ML estimates for real and hypothetical materials.

ML-r2SCAN run on RbCu2CrS4 (Ama2), T/K = 300 finished: phonon thermal conductivity = 0.98 W m-1 K-1
ML-r2SCAN run on ordered Ba1.2Sr1.8BiB3O9 (R-3), T/K = 300 finished: phonon thermal conductivity = 1.03 W m-1 K-1
ML-r2SCAN run on ZnGa2N2 (R-3m), T/K = 300 finished: phonon thermal conductivity = 11.9 W m-1 K-1
ML-r2SCAN run on BaPdTeO6 (P312), at 300 K finished: phonon thermal conductivity = 8.3 W m-1 K-1